{"formula": "Ba2BiSbO6", "sg": "C2/m", "case": "C on Sb's site, in the growth that favours it most", "xc": "ML-r2SCAN with HSE06 band edges", "remark": "further charges may be stable", "formation energy with Fermi level in mid gap [eV]": 2.87}
{"formula": "indium monoarsenide", "sg": "F-43m", "case": "oxygen incorporated on the arsenic sublattice, at the allowed chemical potentials that minimize its formation energy", "xc": "ML-r2SCAN with HSE06 band edges", "remark": "further charges may be stable", "formation energy with Fermi level in mid gap [eV]": 1.38}
{"formula": "magnesium ditelluride", "sg": "Pa-3", "case": "fluorine incorporated on the tellurium sublattice, at the allowed chemical potentials that minimize its formation energy", "xc": "ML-r2SCAN+rVV10 with HSE06 band edges", "remark": "further charges may be stable", "formation energy with Fermi level in mid gap [eV]": 1.65}
{"formula": "boron monophosphide", "sg": "P63mc", "case": "silicon incorporated on the phosphorus sublattice, at the allowed chemical potentials that minimize its formation energy", "xc": "ML-r2SCAN with HSE06 band edges", "remark": "further charges may be stable", "formation energy with Fermi level in mid gap [eV]": 0.59}
{"formula": "beryllium telluride", "sg": "P63mc", "case": "carbon incorporated on the tellurium sublattice", "xc": "an ML model of the study of a defect (r2SCAN, against HSE06's band edges)", "remark": "further charges may be stable", "defect's formation energy in mid-gap, under the growth that favours it [eV]": 2.48}
{"formula": "potassium selenocyanate", "sg": "P21/c", "case": "nitrogen self-interstitial, at the allowed chemical potentials that minimize its formation energy", "xc": "ML-r2SCAN+rVV10 with HSE06 band edges", "remark": "further charges may be stable", "formation energy with Fermi level in mid gap [eV]": 3.20}
{"formula": "zirconium(IV) silicate", "sg": "P3121", "case": "antimony incorporated on the oxygen sublattice", "xc": "an ML model of the study of a defect (r2SCAN, against HSE06's band edges)", "remark": "further charges may be stable", "defect's formation energy in mid-gap, under the growth that favours it [eV]": 3.72}
{"formula": "NbAlO3", "sg": "Cm", "case": "hydrogen in an interstitial position", "xc": "an ML model of the study of a defect (r2SCAN, against HSE06's band edges)", "remark": "further charges may be stable", "defect's formation energy in mid-gap, under the growth that favours it [eV]": 1.98}
{"formula": "Li2CdSnS4", "sg": "Pmn21", "case": "In on Sn's site, in the growth that favours it most", "xc": "ML-r2SCAN with HSE06 band edges", "remark": "further charges may be stable", "formation energy with Fermi level in mid gap [eV]": 0.53}
{"formula": "Co2SrO4", "sg": "Pnma", "case": "lanthanum incorporated on the strontium sublattice, at the allowed chemical potentials that minimize its formation energy", "xc": "ML-r2SCAN with HSE06 band edges", "remark": "further charges may be stable", "formation energy with Fermi level in mid gap [eV]": 0.89}
{"formula": "elemental boron", "sg": "R-3m", "case": "substitutional beryllium, at the allowed chemical potentials that minimize its formation energy", "xc": "ML-r2SCAN with HSE06 band edges", "remark": "further charges may be stable", "formation energy with Fermi level in mid gap [eV]": 1.02}
{"formula": "BaCa(CO3)2", "sg": "P321", "case": "N on O's site, in the growth that favours it most", "xc": "ML-r2SCAN with HSE06 band edges", "remark": "further charges may be stable", "formation energy with Fermi level in mid gap [eV]": 2.24}
{"formula": "DyPS4", "sg": "I41/acd", "case": "iron incorporated on the dysprosium sublattice, at the allowed chemical potentials that minimize its formation energy", "xc": "ML-r2SCAN with HSE06 band edges", "remark": "further charges may be stable", "formation energy with Fermi level in mid gap [eV]": 1.06}
{"formula": "PtSi64", "sg": "R-3m", "case": "cadmium in an interstitial position", "xc": "an ML model of the study of a defect (r2SCAN, against HSE06's band edges)", "remark": "further charges may be stable", "defect's formation energy in mid-gap, under the growth that favours it [eV]": 2.92}
{"formula": "InTlK2O4", "sg": "R-3m", "case": "oxygen vacancy, at the allowed chemical potentials that minimize its formation energy", "xc": "ML-r2SCAN with HSE06 band edges", "remark": "further charges may be stable", "formation energy with Fermi level in mid gap [eV]": 0.54}
{"formula": "CsSb2Se4", "sg": "P-1", "case": "nitrogen incorporated on the antimony sublattice, at the allowed chemical potentials that minimize its formation energy", "xc": "ML-r2SCAN+rVV10 with HSE06 band edges", "remark": "further charges may be stable", "formation energy with Fermi level in mid gap [eV]": 2.73}
{"formula": "HgMg2Te3", "sg": "Imm2", "case": "tin incorporated on the tellurium sublattice", "xc": "an ML model of the study of a defect (r2SCAN+rVV10, against HSE06's band edges)", "remark": "further charges may be stable", "defect's formation energy in mid-gap, under the growth that favours it [eV]": 2.56}
{"formula": "Al3GaN4", "sg": "Pm", "case": "oxygen incorporated on the nitrogen sublattice", "xc": "an ML model of the study of a defect (r2SCAN, against HSE06's band edges, with one trapped carrier's self-interaction removed)", "remark": "further charges may be stable", "defect's formation energy in mid-gap, under the growth that favours it [eV]": 0.51}
{"formula": "AlZnAsS", "sg": "R3m", "case": "lithium incorporated on the zinc sublattice, at the allowed chemical potentials that minimize its formation energy", "xc": "ML-r2SCAN with HSE06 band edges", "remark": "further charges may be stable", "formation energy with Fermi level in mid gap [eV]": 0.25}
{"formula": "NbSeCl3", "sg": "P2/c", "case": "bromine incorporated on the chlorine sublattice, at the allowed chemical potentials that minimize its formation energy", "xc": "ML-r2SCAN+rVV10 with HSE06 band edges", "remark": "further charges may be stable", "formation energy with Fermi level in mid gap [eV]": 0.19}
{"formula": "AlAg2SbSe4", "sg": "P1", "case": "phosphorus incorporated on the selenium sublattice, at the allowed chemical potentials that minimize its formation energy", "xc": "ML-r2SCAN+rVV10 with HSE06 band edges", "remark": "further charges may be stable", "formation energy with Fermi level in mid gap [eV]": 0.75}
{"formula": "La2Ag2O2TeSe", "sg": "P4mm", "case": "Pr on La's site, in the growth that favours it most", "xc": "ML-r2SCAN with HSE06 band edges", "remark": "further charges may be stable", "formation energy with Fermi level in mid gap [eV]": -0.03}
{"formula": "Cd4Te3S", "sg": "Pmm2", "case": "sodium incorporated on the cadmium sublattice, at the allowed chemical potentials that minimize its formation energy", "xc": "ML-r2SCAN+rVV10 with HSE06 band edges", "remark": "further charges may be stable", "formation energy with Fermi level in mid gap [eV]": 0.62}
{"formula": "FePS", "sg": "P21/c", "case": "oxygen incorporated on the sulfur sublattice, at the allowed chemical potentials that minimize its formation energy", "xc": "ML-r2SCAN with HSE06 band edges", "remark": "further charges may be stable", "formation energy with Fermi level in mid gap [eV]": 2.30}
{"formula": "Bi2TbO4F", "sg": "P4/mmm", "case": "oxygen antisite on the fluorine site, at the allowed chemical potentials that minimize its formation energy", "xc": "ML-r2SCAN with HSE06 band edges", "remark": "further charges may be stable", "formation energy with Fermi level in mid gap [eV]": 0.42}
{"formula": "Th2Sr3Rb4Se11", "sg": "P2/m", "case": "strontium vacancy, at the allowed chemical potentials that minimize its formation energy", "xc": "ML-r2SCAN with HSE06 band edges", "remark": "further charges may be stable", "formation energy with Fermi level in mid gap [eV]": 1.30}
{"formula": "scandium(III) nitride", "sg": "Fm-3m", "case": "hydrogen in an interstitial position, at the allowed chemical potentials that minimize its formation energy", "xc": "ML-r2SCAN with HSE06 band edges", "remark": "further charges may be stable", "formation energy with Fermi level in mid gap [eV]": 1.16}
{"formula": "caesium orthovanadate", "sg": "Pnma", "case": "nitrogen incorporated on the oxygen sublattice", "xc": "an ML model of the study of a defect (r2SCAN, against HSE06's band edges)", "remark": "further charges may be stable", "defect's formation energy in mid-gap, under the growth that favours it [eV]": 1.82}
{"formula": "IrZr3Pb4O12", "sg": "P1", "case": "lead antisite on the zirconium site, at the allowed chemical potentials that minimize its formation energy", "xc": "ML-r2SCAN with HSE06 band edges", "remark": "further charges may be stable", "formation energy with Fermi level in mid gap [eV]": 0.80}
{"formula": "ScNaTe2", "sg": "R-3m", "case": "palladium incorporated on the tellurium sublattice, at the allowed chemical potentials that minimize its formation energy", "xc": "ML-r2SCAN with HSE06 band edges", "remark": "further charges may be stable", "formation energy with Fermi level in mid gap [eV]": 1.73}
{"formula": "cadmium germanium diphosphide", "sg": "I-42d", "case": "hydrogen in an interstitial position, at the allowed chemical potentials that minimize its formation energy", "xc": "ML-r2SCAN with HSE06 band edges", "remark": "further charges may be stable", "formation energy with Fermi level in mid gap [eV]": 1.46}
{"formula": "Sr3Si2Ge4", "sg": "P63/m", "case": "Ge vacancy, in the growth that favours it most", "xc": "ML-r2SCAN with HSE06 band edges", "remark": "further charges may be stable", "formation energy with Fermi level in mid gap [eV]": 1.07}